Rough figures, taken from calculations and perturbed at random

formula; space group; case; theory; remark; result
monoclinic HfO2; #14; (V(Hf)–W(Hf)) defect complex; approximate hybrid DFT (HSE06); "W_Hf–v_Hf(-4) may not be converged; W_Hf–v_Hf can rearrange into a lower defect; v_Hf(-4) may not be converged"; association energy (W(Hf) (q = 0) + V(Hf) (q = -4) → (W(Hf)-V(Hf)) (q = -4), positive means attraction) -0.12 eV
wurtzite AlN; #186; (N(i)–Ge(Al)) defect complex; approximate hybrid DFT (HSE06); -; association energy (neutral pair from neutral constituents, positive means attraction) 3.5 eV